Estimates from a network trained on simulations for real and hypothetical materials (not first-principles results).

1. bilayer NbMoS4: ML-r²SCAN+rVV10 (remark: this method failed a lab check) work of separation 0.38 J m⁻²
2. bilayer Cr3Te4: ML-r²SCAN+rVV10 (remark: this method failed a lab check) work of separation 0.39 J m⁻²
3. two-layer MoCoTeO6: ML-r²SCAN+rVV10 (remark: this method failed a lab check) work of separation 0.54 J m⁻²
4. two-layer SrI2: ML-r²SCAN+rVV10 (remark: this method failed a lab check) work of separation 0.18 J m⁻²
5. bilayer Bi2Se2O: ML-r²SCAN+rVV10 (remark: this method failed a lab check) work of separation 0.32 J m⁻²
6. two-layer PdS2: ML-r²SCAN+rVV10 (remark: this method failed a lab check) work of separation 0.40 J m⁻²
7. two-layer VAgP2Se6: ML-r²SCAN+rVV10 (remark: this method failed a lab check) work of separation 0.26 J m⁻²
8. two-layer HfAg2F6: ML-r²SCAN+rVV10 (remark: this method failed a lab check) work of separation 0.38 J m⁻²
9. bilayer Li3TeSe3(SeH): ML-r²SCAN+rVV10 (remark: this method failed a lab check) work of separation 0.27 J m⁻²
10. bilayer LiC6N6H4S2: ML-r²SCAN+rVV10 (remark: this method failed a lab check) work of separation 0.24 J m⁻²
11. bilayer CuInSb2Se6: ML-r²SCAN+rVV10 (remark: this method failed a lab check) work of separation 0.34 J m⁻²
12. two-layer ZrTeSe: ML-r²SCAN+rVV10 (remark: this method failed a lab check) work of separation 0.29 J m⁻²
13. bilayer V2Te2O7F2: ML-r²SCAN+rVV10 (remark: this method failed a lab check) work of separation 0.79 J m⁻²
14. two-layer YI3: ML-r²SCAN+rVV10 (remark: this method failed a lab check) work of separation 0.17 J m⁻²
15. two-layer KF(H2S)2: ML-r²SCAN+rVV10 (remark: this method failed a lab check) work of separation 0.36 J m⁻²
16. bilayer Hg3IrSe4I: ML-r²SCAN+rVV10 (remark: this method failed a lab check) work of separation 0.38 J m⁻²